A fitted model's guesses for materials that may not exist (not simulated directly)

| compound | theory | remark | hole barrier from the film into the substrate [eV] |
|---|---|---|---|
| R3̄ CaSnO₃ (011̄2) covered by I4₁/a AgTcO₄ (001) | ML-r²SCAN+rVV10 with HSE06 band edges | - | 0.23 |
| P4₃2₁2 ZnP₂ (001) covered by R3̄m CdCl₂ (0001) | ML-r²SCAN+rVV10 with HSE06 band edges | - | -3.67 |
| F4̄3m InAs (110) covered by Pm3̄m BaZrO₃ (110) | ML-r²SCAN+rVV10 with HSE06 band edges | - | -3.03 |
| I4/mmm BaO₂ (001) covered by F4̄3m AlAs (110), lattice match 2 | ML-r²SCAN+rVV10 with HSE06 band edges | - | 0.80 |
| P6₃/mmc MoSe₂ (0001) covered by P4/nmm Ba₂OTe (001) | ML-r²SCAN+rVV10 with HSE06 band edges | - | 0.49 |
| P4/nmm LiOH(001) on Fm-3m SrO(100) | ML-r²SCAN+rVV10 with HSE06 band edges | - | -1.76 |
| Ibam Na₃AgO₂ (001) covered by P3₁21 Se (101̄0) | ML-r²SCAN+rVV10 with HSE06 band edges | - | -0.58 |
| Fd3̄m Si (111) covered by P4̄m2 AlInP₂ (100) [zincblende (110)], lattice match 2 | ML-r²SCAN+rVV10 with HSE06 band edges | - | -0.69 |
| Fd3̄m Ge (100) covered by R3̄m B₆As (101̄1) | ML-r²SCAN+rVV10 with HSE06 band edges | - | -1.82 |
| Pmn2₁ Cu₂MgSiSe₄ (010) covered by Cmc2₁ Ge₂ON₂ (110) | ML-r²SCAN+rVV10 with HSE06 band edges | - | -1.93 |
| Fd3̄m Ge (110) covered by Fm3̄m BaF₂ (111) | ML-r²SCAN+rVV10 with HSE06 band edges | - | -5.87 |
| Fd3̄m Ca₂Nb₂O₇ (110) covered by P3̄m1 MgI₂ (0001) | ML-r²SCAN+rVV10 with HSE06 band edges | - | -0.90 |
| F4̄3m ZnS (100) covered by Pca2₁ ZrO₂ (110) | ML-r²SCAN+rVV10 with HSE06 band edges | - | -1.99 |
| Fm-3m K2SnCl6(110) on P42/mnm ZnF2(110) | ML-r²SCAN+rVV10 with HSE06 band edges | - | 1.53 |
| P3₂21 SiO₂ (101̄0) covered by Pnma CaTiO₃ (001), lattice match 2 | ML-r²SCAN+rVV10 with HSE06 band edges | - | 1.08 |
| P31c Si3N4(10-10) on Pmc21 ScAlN2(010) [wurtzite (10-10)] | ML-r²SCAN+rVV10 with HSE06 band edges | - | -0.04 |
| I4/mcm RbN₃ (112) covered by R3̄m TlBiTe₂ (0001) | ML-r²SCAN+rVV10 with HSE06 band edges | - | 1.90 |
| P3̄m1 Ge₂Sb₂Te₅ (0001) covered by Fm3̄m Mg₂Si (110) | ML-r²SCAN+rVV10 with HSE06 band edges | - | 0.24 |
| P2₁/c Sr₂B₂O₅ (101) covered by F4̄3m AlP (110), lattice match 3 | ML-r²SCAN+rVV10 with HSE06 band edges | - | 2.78 |
| P4̄m2 Si₃Ge (210) [diamond structure (310)] covered by P4/nmm LaOF (101) | ML-r²SCAN+rVV10 with HSE06 band edges | - | -3.54 |
| Pm3̄m BaSnO₃ (100) covered by Ia3̄ Y₂O₃ (110) | ML-r²SCAN+rVV10 with HSE06 band edges | - | -0.01 |
| P42/mnm SnO2(110) on I-4 BPO4(100) | ML-r²SCAN+rVV10 with HSE06 band edges | - | 1.63 |
| R3̄ BiI₃ (011̄2) covered by Ia3̄ Dy₂O₃ (110) | ML-r²SCAN+rVV10 with HSE06 band edges | 4f levels left out | -0.89 |
| I4̄2d CuGaS₂ (101) covered by P4₂/mnm MgF₂ (100) | ML-r²SCAN+rVV10 with HSE06 band edges | - | -5.81 |
| P6₃/mmc InGaO₃ (0001) covered by P6₃/mmc Li₃P (0001) | ML-r²SCAN+rVV10 with HSE06 band edges | - | 3.43 |
| I4̄2d CuAlS₂ (110) covered by R3̄m Sr₂NBr (101̄4), lattice match 2 | ML-r²SCAN+rVV10 with HSE06 band edges | - | 0.57 |
| Fm3̄m CaF₂ (110) covered by P6₃/mmc LaSeF (0001) | ML-r²SCAN+rVV10 with HSE06 band edges | - | 4.48 |
| P4₂/mcm AgTaF₆ (001) covered by Ibam Ba₂ZnSb₂ (010) | ML-r²SCAN+rVV10 with HSE06 band edges | - | 4.45 |
| R-3m NiCl2(0001) on P3121 GeO2(10-10) | ML-r²SCAN+rVV10 with HSE06 band edges | - | 1.75 |
| P3̄m1 La₂O₂Se (0001) covered by I4₁/amd GdVO₄ (100) | ML-r²SCAN+rVV10 with HSE06 band edges | 4f levels left out | -2.85 |
| I4̄2d CuInTe₂ (001) covered by F4̄3m GaAs (110) | ML-r²SCAN+rVV10 with HSE06 band edges | - | -0.24 |
| Fm-3m KCl(100) on P4mm BaTiO3(110) | ML-r²SCAN+rVV10 with HSE06 band edges | - | -0.95 |